Rh3S5 (C2/m) | ML-r2SCAN+rVV10 | formation energy -0.6 eV per atom
HfFe3As4 (P-3m1) | ML-r2SCAN+rVV10 | formation energy -0.3 eV per atom